Estimated by a model fitted to DFT

Crystal; Method; Remark; Result
Fm-3m Pd(110) on Ia-3 La2O3(110); ML-predicted r2SCAN+rVV10; this method failed a lab check: work of separation; ideal work of separation (W_sep) 1.8 J/m2
hexagonal Zr₅Si₃(101̄0) covered by orthorhombic ScGe(111); ML-predicted r2SCAN+rVV10; -; ideal work of separation (W_sep) 3 J/m2
zinc-blende AlSb(110) covered by C15 ZrW₂(110); ML-predicted r2SCAN+rVV10; this method failed a lab check: work of separation; ideal work of separation (W_sep) 2.91 J/m2
I-4 BAsO4(100) on Fddd RuGa2(010); ML-predicted r2SCAN+rVV10; -; ideal work of separation (W_sep) 0.58 J/m2
orthorhombic InGaN₂(100) [wurtzite (11-20)] covered by cubic LiBr(110); ML-predicted r2SCAN+rVV10; -; ideal work of separation (W_sep) 0.61 J/m2
Fm-3m Ac(111) on Pm-3m NbRh3(100); ML-predicted r2SCAN+rVV10; -; ideal work of separation (W_sep) 3.63 J/m2
Pmmn CrSBr(001) on I4/mmm Na2HgO2(001); ML-predicted r2SCAN+rVV10; -; ideal work of separation (W_sep) 0.25 J/m2
P4/nmm BaHCl(001) on Fm-3m LiCl(100); ML-predicted r2SCAN+rVV10; -; ideal work of separation (W_sep) 0.28 J/m2
cubic RbF(100) covered by pyrite-type CuS₂(100); ML-predicted r2SCAN+rVV10; this method failed a lab check: work of separation; ideal work of separation (W_sep) 0.31 J/m2
Y(0001) on a TiO₂(101) (rutile type) substrate; ML-predicted r2SCAN+rVV10; this method failed a lab check: a work of adhesion's change between two substrates; separation work 3.13 J/m2
Cmcm ZrGe2(010) on Pbca PdS2(001); ML-predicted r2SCAN+rVV10; this method failed a lab check: work of separation; ideal work of separation (W_sep) 1.67 J/m2
cubic ScAl₃(100) covered by hexagonal ZrB₂(112̄0); ML-predicted r2SCAN+rVV10; -; ideal work of separation (W_sep) 3.21 J/m2
hcp Er(0001) covered by α2-Ti₃Al(101̄0); ML-predicted r2SCAN+rVV10; -; ideal work of separation (W_sep) 3.04 J/m2
rhombohedral CuRhO₂(011̄2) covered by TaN(112̄0) (P6̄2m); ML-predicted r2SCAN+rVV10; this method failed a lab check: work of separation; ideal work of separation (W_sep) 2.45 J/m2
Fd-3m YPt2(110) on Fd-3m ZrMo2(110); ML-predicted r2SCAN+rVV10; -; ideal work of separation (W_sep) 4.65 J/m2
orthorhombic SrCaGe(100) covered by cubic TiN(100); ML-predicted r2SCAN+rVV10; this method failed a lab check: work of separation; ideal work of separation (W_sep) 0.65 J/m2
wurtz-stannite Cu₂CdSiSe₄(010) covered by hexagonal Ru(101̄0); ML-predicted r2SCAN+rVV10; this method failed a lab check: work of separation; ideal work of separation (W_sep) 1.98 J/m2
V(110) on SiO2(111) (α-cristobalite structure); ML-predicted r2SCAN+rVV10; this method failed a lab check: a work of adhesion's change between two substrates; separation work 1.72 J/m2
anti-ThCr2Si2-type Gd₂BiO₂(001) covered by cubic YIr₂(111); ML-predicted r2SCAN+rVV10; -; ideal work of separation (W_sep) 2.91 J/m2
C49 ZrSi₂(010) covered by C15 LuIr₂(110); ML-predicted r2SCAN+rVV10; -; ideal work of separation (W_sep) 4.9 J/m2
β-BeO₂H₂(101) covered by trigonal BaMg₂Sb₂(0001); ML-predicted r2SCAN+rVV10; -; ideal work of separation (W_sep) 0.7 J/m2
layered LiNbO₂(0001) covered by cubic Yb(111); ML-predicted r2SCAN+rVV10; this method failed a lab check: work of separation; ideal work of separation (W_sep) 0.97 J/m2
cubic CdF₂(111) covered by tetragonal YSi₂(001); ML-predicted r2SCAN+rVV10; this method failed a lab check: work of separation; ideal work of separation (W_sep) 0.71 J/m2
Al(001) on MgWO4(010) (wolframite structure); ML-predicted r2SCAN+rVV10; this method failed a lab check: a work of adhesion's change between two substrates; separation work 0.7 J/m2
Zr(0001) on In2O3(0001) (corundum structure); ML-predicted r2SCAN+rVV10; this method failed a lab check: a work of adhesion's change between two substrates; separation work 3.21 J/m2
trigonal SrMg₂N₂(0001) covered by hexagonal Hf₅Si₃(101̄1); ML-predicted r2SCAN+rVV10; this method failed a lab check: work of separation; ideal work of separation (W_sep) 2.11 J/m2
orthorhombic Ba₂ZnBi₂(010) covered by cubic C(110); ML-predicted r2SCAN+rVV10; -; ideal work of separation (W_sep) 1.52 J/m2
tetragonal BaSrTi₂O₆(100) [perovskite (110)] covered by fcc Al(110); ML-predicted r2SCAN+rVV10; this method failed a lab check: work of separation; ideal work of separation (W_sep) 1.7 J/m2
hexagonal Nd(0001) covered by tetragonal Nb₄O₅(100); ML-predicted r2SCAN+rVV10; -; ideal work of separation (W_sep) 2.99 J/m2
Pmc21 AlGaN2(010) [wurtzite (10-10)] on R-3m KPrS2(0001); ML-predicted r2SCAN+rVV10; -; ideal work of separation (W_sep) 0.42 J/m2
NiAl(110) on an aluminium diboride-structured ScB₂(101̄1) substrate; ML-predicted r2SCAN+rVV10; this method has passed no lab check, and failed one on pairs that react; separation work 3.06 J/m2
cubic TaN(100) covered by body-centered tetragonal In(110); ML-predicted r2SCAN+rVV10; -; ideal work of separation (W_sep) 1.15 J/m2